Surrogate-model predictions

With ML-HSE06, we obtain for substitutional Lu on the Hf site in the first coordination shell of a single C interstitial in ferroelectric orthorhombic HfO2 (remark: shallow levels aren't counted) a +3/0 thermodynamic level (from VBM) of 3.32 eV. With ML-HSE06 hybrid DFT, we obtain for Y on Ga's site next to interstitial vanadium (V, which isn't a vacancy) in InGaZnO4 (P2/m) (an ordered alloy) (remark: shallow levels aren't counted) a transition level above valence band (+1/0) of 2.86 eV. With ML-estimated HSE06, we obtain for a complex of yttrium at a copper site and a zirconium atom occupying a copper site in Cu2O (Pn-3m) (remark: shallow levels aren't counted) a transition level above valence band (+2/+1) of 0.89 eV. With ML-predicted HSE06, we obtain for Ge occupying one Si site next to C on the Si sublattice in orthorhombic Si2N2O (remark: shallow levels aren't counted) a location of ε(0/-2) above the valence band edge of 4.94 eV. With estimated HSE06, we obtain for Nb substituting for La paired with a Fe interstitial in hexagonal La2O3 (P-3m1) (remark: shallow levels aren't counted) a ε(+1/0) referenced to the valence band edge of 3.84 eV. Calculations on substitutional Al on the Zr sublattice paired with Si replacing a Zr atom in monoclinic ZrO2 with ML-predicted HSE06 (remark: shallow levels aren't counted) yield a ε(0/-1) referenced to the valence band edge of 1.01 eV. With surrogate HSE06, we obtain for C at a site normally held by O and the S-on-O substitution on neighbouring sites in rhombohedral perovskite LaAlO3 (remark: shallow levels aren't counted) a +4/+2 level relative to the VBM of 2.34 eV. Calculations on Al on Si's site next to Sn on Si's site in beta-Si3N4 (P63/m) with estimated HSE06 (remark: shallow levels aren't counted) yield a transition level for 0/-1 relative to the VBM of 0.68 eV. With ML-HSE06, we obtain for substitutional Cl on the Si sublattice next to S in place of one C atom in 4H-SiC (remark: shallow levels aren't counted) a location of ε(+1/0) above the valence band edge of 2.04 eV. With ML-predicted HSE06, we obtain for a single Zn atom replacing Si immediately neighbouring interstitial N in zinc-blende SiGe (F-43m) (an ordered alloy) (remark: shallow levels aren't counted) a transition level above valence band (-1/-2) of 1.03 eV. With ML-HSE06, we obtain for As in place of one O atom next to In at a Ga site in β-Ga2O3 (remark: shallow levels aren't counted) a +1/0 level, VBM-referenced of 2.4 eV. With estimated HSE06, we obtain for the Ca_Ge-Be_i pair in rutile GeO2 (remark: shallow levels aren't counted) a thermodynamic +2/+1 level above the valence band of 0.13 eV. Calculations on the nearest-neighbour configuration of substitutional Sc on the In site and substitutional Li on the In site in bixbyite In2O3 (Ia-3) with ML-estimated HSE06 (remark: shallow levels aren't counted) yield a transition level above valence band (+1/0) of 0.69 eV. Calculations on Zr substituting for Ga paired with Cl at a site normally held by As at nearest-neighbour distance in zinc-blende GaAs (F-43m) with surrogate HSE06 (remark: shallow levels aren't counted) yield a +3/+1 level relative to the VBM of 0.51 eV. With ML-estimated HSE06, we obtain for Au on Si's site next to interstitial Cl in c-Si (remark: shallow levels aren't counted) a transition level above valence band (+2/+1) of 0.01 eV. With surrogate HSE06, we obtain for the Cu interstitial adjacent to one Br atom in place of a host N atom in cubic BN (remark: shallow levels aren't counted) a thermodynamic +4/+3 level above the valence band of 0.22 eV. Calculations on the first-neighbour pair formed by P at a site normally held by N and Sn at a site normally held by Al in 2H-AlN with estimated HSE06 (remark: shallow levels aren't counted) yield a transition level above valence band (+3/+2) of 0.07 eV. Calculations on the Hf interstitial and one Ge atom in place of a host Zr atom on neighbouring sites in Hf0.5Zr0.5O2 in hafnia's polar orthorhombic form, with Hf and Zr in alternate (001) planes with surrogate HSE06 (remark: shallow levels aren't counted) yield a ε(+4/+2) − E_V of 3.19 eV. Calculations on a single Na atom replacing Ga next to Sr at a site normally held by Ga in wurtzite GaN with ML-estimated HSE06 (remark: shallow levels aren't counted) yield a transition level above valence band (0/-1) of 1.03 eV. With estimated HSE06, we obtain for Si occupying one In site as a nearest neighbour of the F_P substitutional defect in zinc-blende InP (remark: shallow levels aren't counted) a ε(+3/+1) − E_V of 0.56 eV. With ML-estimated HSE06, we obtain for Ca on Si's site next to a vacancy of O in α-quartz SiO2 (remark: shallow levels aren't counted) a (+2/+1) level measured from the valence band maximum of 0.88 eV. Calculations on the H_i-Na_i pair in bulk 2H-WSe2 with estimated HSE06 (remark: shallow levels aren't counted) yield a +2/+1 thermodynamic level (from VBM) of 0.84 eV. Calculations on substitutional Mo on the Al site next to Zr at a site normally held by Al in zinc-blende AlAs (F-43m) with surrogate HSE06 (remark: shallow levels aren't counted) yield a thermodynamic charge transition level (+2/+1) from the valence band of 0.84 eV. Calculations on N on O's site next to Se on O's site in α-Al2O3 with surrogate HSE06 (remark: shallow levels aren't counted) yield a position of the +2/+1 level above the VBM of 1.58 eV.